{"formula": "Fm-3m Pd(100) on I-4 ZnGa2Se4(001)", "xc": "ML-r2SCAN+rVV10", "closest atomic contact across the interface [Å]": 2.40}